monoclinic Ba2VO7P [Cm, no. 8], temperature: 300 by ML-r²SCAN => average lattice thermal conductivity κL at 300 K without isotope scattering (Boltzmann transport equation, r2SCAN) 1.26 W m-1 K-1
hexagonal Ni3Cs2S4 [P63/mmc, no. 194], at 300 kelvin by ML-r2SCAN+rVV10 => isotope-pure lattice thermal conductivity (LTC) 3.6 W m-1 K-1
monoclinic TlRbI2 [C2, no. 5], at 300 kelvin by ML-r2SCAN+rVV10 => isotope-pure lattice thermal conductivity (LTC) 0.37 W m-1 K-1
orthorhombic AlSiCN [Pca21, no. 29], temperature: 300 by ML-r²SCAN => average lattice thermal conductivity κL at 300 K without isotope scattering (Boltzmann transport equation, r2SCAN) 240 W m-1 K-1
CsInOF3 [Pbam], at 300 K by ML-r2SCAN+U => isotope-pure lattice thermal conductivity (LTC) 1.15 W m-1 K-1
Hg2BeSe3 [Cmc21] by ML-r2SCAN+rVV10 => average lattice thermal conductivity κL at 300 K without isotope scattering (Boltzmann transport equation, r2SCAN) 0.65 W m-1 K-1
rhombohedral Sn2Te3 [R3, no. 146], temperature: 300 by ML-r²SCAN => average lattice thermal conductivity κL at 300 K without isotope scattering (Boltzmann transport equation, r2SCAN) 0.44 W m-1 K-1
tetragonal ZnMg4Se5 [I-4, no. 82] by ML-r²SCAN => average lattice thermal conductivity κL at 300 K without isotope scattering (Boltzmann transport equation, r2SCAN) 15.2 W m-1 K-1
monoclinic CaV2P2O8 [C2/c, no. 15] by ML-r²SCAN => average lattice thermal conductivity κL at 300 K without isotope scattering (Boltzmann transport equation, r2SCAN) 2.96 W m-1 K-1
monoclinic W7TcTi7Li17O46 [Cc, no. 9], at 300 kelvin by ML-r²SCAN => isotope-pure lattice thermal conductivity (LTC) 3.17 W m-1 K-1
cubic Al24GaIn7P32 [P-43m, no. 215], temperature: 300 by ML-r²SCAN => average lattice thermal conductivity κL at 300 K without isotope scattering (Boltzmann transport equation, r2SCAN) 27.2 W m-1 K-1
K2CdGeS4 [Pmn21] by ML-r2SCAN+rVV10 => average lattice thermal conductivity κL at 300 K without isotope scattering (Boltzmann transport equation, r2SCAN) 0.92 W m-1 K-1
monoclinic NbInSrO5 [C2/c, no. 15], at 300 kelvin by ML-r²SCAN => isotope-pure lattice thermal conductivity (LTC) 2.18 W m-1 K-1
BaSr2SnSeS3 [Cm] by ML-r²SCAN => average lattice thermal conductivity κL at 300 K without isotope scattering (Boltzmann transport equation, r2SCAN) 1.64 W m-1 K-1
orthorhombic Ga2GeO4I2 [Pnma, no. 62], at 300 kelvin by ML-r²SCAN => isotope-pure lattice thermal conductivity (LTC) 2.84 W m-1 K-1
Al(OH)2I·2H2O [C2/c], at 300 K by ML-r²SCAN => isotope-pure lattice thermal conductivity (LTC) 2.00 W m-1 K-1